Estimates, from a fitted model

ML-estimated stiffness coefficient C11 [gigapascals]
CaAgF₃ 120
Dy₂Ti₂S₇ 140
Hg4S7Mo 58
Ca₀.₉Er₀.₁F₂.₀₃₈ 150
Rb₂SrTiIF₇ 55
Zn0.7Sb0.3O 120
Fe₀.₀₈Ni₀.₉₂ 260
CrMn₄SiTe₂ 100
Ni₀.₁Au₀.₉ 200
CuSi 180
Mg2As (I4/mcm) 100
Sr₁₂Be₁₇O₂₉ (F4̄3m) 190
Dy0.6Y0.4 72
Nb0.3Mo0.7 380
Zn₂Ga 120
Ba₀.₂Cu₀.₈F₂ 100
Fe₀.₈₆₄₈Sc₀.₀₇₅₂O 250
Ca₀.₇Mg₁.₃Ge 110
K₂ZnO₂ 80
BaInAu5 110
GaLa 90
Sc₃Ni₃Ge₆C₄ 230
Hf0.91Gd0.09O1.909 360
In₂NiO₄ 240